compound; space group; method; result
SrTiF₆; P4₂/mcm; ML-HSE06; electronic permittivity 2.10
Si₂N₃H; Cmc2₁; ML-HSE06; electronic permittivity 3.57
Fr₂NaInF₆; Fm-3m; ML-r²SCAN; electronic permittivity by r2SCAN 2.34
Sr₅Ir₂O₉; P321; ML-r²SCAN; electronic permittivity 5.46
CaMgP₂O₇; P-1; ML-HSE06; electronic permittivity 2.62
La₂(Te₂O₅)(SO₃)(SO₄); P1; ML-HSE06; electronic permittivity 3.36
AgScO2; R-3m; ML-r²SCAN; electronic permittivity by r2SCAN 5.30
Mg₃TiO₅; Pbam; ML-r²SCAN; electronic permittivity by r2SCAN 3.80
BaPd(ClO₃)₄; R3m; ML-HSE06; electronic permittivity 2.72
Ba₂YInTe₅; Cmc2₁; ML-HSE06; electronic permittivity 7.25
ZnBe4(GeN2)5; P42/mmc; ML-r2SCANh; electronic permittivity 4.79
Y₂MgScMnOsO₁₀; P-1; ML-HSE06; electronic permittivity 5.02